Estimates, from a fitted model

Columns: ML-estimated thermal conductivity [W/(m K)]; ML-estimated heat of formation [eV atom⁻¹]; ML-estimated polycrystalline bulk modulus [GPa]
SnCs2Te3, 0.57, -0.85, 10.8
CoCrO2, 10, -1.76, 175
Ag8SiO6, 1.1, -0.73, 84
NiV2S6, 5.0, -0.78, 58
Nb0.5355Ta0.2295B2, 55, -0.66, 265
InAs0.6Se0.4 (R3m, No. 160), 5.2, -0.41, 46.5
K3AsMo12O40 (Pn-3m, No. 224), 2.3, -1.96, 55
K2Ca2SnPd2O7, 2.1, -1.95, 94
Mg3S4Zn, 6.1, -1.55, 64
GdBa4B3O10, 1.5, -3.20, 82
HgTl2GeS4 (I-42m, No. 121), 0.45, -0.37, 28.8
PdSmSb, 2.0, -1.21, 91
Sn2Zn2Sb8Se15S, 0.63, -0.35, 36.2
Hf0.1Zr0.9Se2, 4.5, -1.50, 36.1
Ag11SnBi3Se12, 0.20, -0.22, 38.0
NdSbSe2S, 0.9, -1.25, 51